fcc Pd(111) deposited on monoclinic La2Si2O7(011) by ML-r2SCAN+rVV10 with HSE06 band edges (remark: this method failed a lab check) → electron Schottky barrier 4.49 eV
hexagonal C(0001) deposited on orthorhombic Ba2ZnBi2(110) by ML-r2SCAN+rVV10 with HSE06 band edges (remark: this method failed a lab check) → electron Schottky barrier 0.47 eV
orthorhombic Ir2Si(100) deposited on cubic GaSb(110) by ML-r2SCAN+rVV10 with HSE06 band edges (remark: this method failed a lab check) → electron Schottky barrier 0.46 eV
Fm-3m Pt(111) on Fm-3m MgO(100) by ML-r2SCAN+rVV10 with HSE06 band edges (remark: this method failed a lab check) → electron Schottky barrier 4.32 eV
tetragonal Zr2Ni(211) deposited on antifluorite Na2Te(110) by ML-r2SCAN+rVV10 with HSE06 band edges (remark: this method failed a lab check) → electron Schottky barrier 0.32 eV
WC-type ZrTe(11-20) deposited on monoclinic NdNbO4(110) by ML-r2SCAN+rVV10 with HSE06 band edges (remark: this method failed a lab check; 4f levels left out) → electron Schottky barrier 0.95 eV
tetragonal MoO2(001) deposited on orthorhombic Sr2Si(001), lattice match 2 by ML-r2SCAN+rVV10 with HSE06 band edges (remark: this method failed a lab check) → electron Schottky barrier 0.65 eV
orthorhombic Ni3B(011) deposited on orthorhombic LaYO3(001) by ML-r2SCAN+rVV10 with HSE06 band edges (remark: this method failed a lab check) → electron Schottky barrier 3.25 eV